Surrogate-model predictions

[surrogate HSE06 hybrid DFT] m-HfO2, La–Ba defect pair (LaHf–BaHf): binding energy of the complex (isolated defects minus complex) for Ba_{Hf}^{0} + La_{Hf}^{0} ⇌ (Ba_{Hf}–La_{Hf})^{0} = 0.7 eV
[estimated HSE06 hybrid DFT] AlN, Re–La defect pair (ReAl–LaAl): binding energy of the complex (isolated defects minus complex) for La_{Al}^{0} + Re_{Al}^{+3} ⇌ (La_{Al}–Re_{Al})^{+3} = 0.23 eV
[ML-HSE06 hybrid DFT] beta-Ga2O3 (C2/m), I–Al defect pair (IO–AlGa): binding energy of the complex (isolated defects minus complex) for Al_{Ga}^{0} + I_{O}^{+1} ⇌ (Al_{Ga}–I_{O})^{+1} = 0.03 eV
[estimated HSE06 hybrid DFT] ZnSe, Si–Li defect pair (SiSe–LiZn) (remark: shallow levels aren't counted): charge-state transition level (+1/-1) referenced to the VBM = 0.69 eV
[ML-HSE06 hybrid DFT] cubic Sc2O3, Mg–Hf defect pair (MgSc–HfSc): binding energy of the complex (isolated defects minus complex) for Hf_{Sc}^{-1} + Mg_{Sc}^{-1} ⇌ (Hf_{Sc}–Mg_{Sc})^{-2} = -0.07 eV
[ML-HSE06 hybrid DFT] ordered Hf0.5Zr0.5O2 (Pc), Si–C defect pair (SiO–CHf), ordered alloy phase (remark: shallow levels aren't counted): charge-state transition level (+4/+2) referenced to the VBM = 2.87 eV
[ML-estimated r2SCAN meta-GGA] TiO2 (I41/amd), Ge_{i} diffusion, anatase, doubly positive: migration barrier = 1.16 eV
[estimated HSE06 hybrid DFT] rutile SnO2, Ta–Si defect pair (TaSn–SiSn): binding energy of the complex (isolated defects minus complex) for Si_{Sn}^{0} + Ta_{Sn}^{+1} ⇌ (Si_{Sn}–Ta_{Sn})^{+1} = 0.21 eV
[surrogate HSE06 hybrid DFT] monoclinic ZrO2 (P21/c), O–Na defect pair (O_{i}–Na_{i}): binding energy of the complex (isolated defects minus complex) for Na_{i}^{+1} + O_{i}^{+1} ⇌ (Na_{i}–O_{i})^{+2} = -0.01 eV
[ML-HSE06 hybrid DFT] zinc-blende GaAs (F-43m), Li on Ga's site next to Se on As's site (remark: shallow levels aren't counted): charge-state transition level (0/-1) under the CBM = 1.31 eV
[ML-HSE06 hybrid DFT] zinc blende Si0.5Ge0.5, Cu–Al defect pair (Cu_{i}–Al_{Si}), ordered alloy phase: binding energy of the complex (isolated defects minus complex) for Al_{Si}^{-1} + Cu_{i}^{+1} ⇌ (Al_{Si}–Cu_{i})^{0} = 0.51 eV
[ML-estimated HSE06 hybrid DFT] 3C-SiC (F-43m), Ti–N defect pair (TiSi–NC): binding energy of the complex (isolated defects minus complex) for N_{C}^{+1} + Ti_{Si}^{0} ⇌ (N_{C}–Ti_{Si})^{+1} = 0.44 eV
[surrogate HSE06 hybrid DFT] ceria (CeO2) (Fm-3m), vacancy of Ce next to interstitial Cl (remark: shallow levels aren't counted): charge-state transition level (-1/-3) referenced to the VBM = 1.64 eV
[surrogate HSE06 hybrid DFT] α-quartz SiO2 (P3221), Ge on Si's site next to K on Si's site (remark: shallow levels aren't counted): charge-state transition level (+2/+1) referenced to the VBM = 0.04 eV
[estimated HSE06 hybrid DFT] molybdenite (MoS2) (P63/mmc), Na–H defect pair (Na_{i}–H_{i}): binding energy of the complex (isolated defects minus complex) for H_{i}^{+1} + Na_{i}^{+1} ⇌ (H_{i}–Na_{i})^{+2} = -0.32 eV
[ML-HSE06 hybrid DFT] zinc-blende CdTe (F-43m), S on Te's site next to interstitial Cr: binding energy of the complex (isolated defects minus complex) for S_{Te}^{0} + Cr_{i}^{0} ⇌ (S_{Te}–Cr_{i})^{0} = 0.24 eV